Machine-learning estimates, not calculations

Q: What does ML-predicted r2SCAN+rVV10 give for Fd-3m YIr2(110) on Fd-3m Ca2Ta2O7(110) (remark: this method failed a lab check: work of separation)?
A: The work of separation W_sep is 1.2 J m⁻².

Q: What does ML-predicted r2SCAN+rVV10 give for a Co(0001) coating on corundum-type Ga2O3(0001) (remark: this method failed a lab check: a work of adhesion's change between two substrates)?
A: The work of separation W_sep is 1.31 J m⁻².

Q: What does ML-predicted r2SCAN+rVV10 give for a film of TaN(10-10) (P-6m2) on BaSnO3(100) (remark: this method failed a lab check: work of separation)?
A: The work of separation W_sep is 2.17 J m⁻².

Q: What does ML-predicted r2SCAN+rVV10 give for P63/mmc InSe(0001) on F-43m BeTe(110)?
A: The work of separation W_sep is 0.16 J m⁻².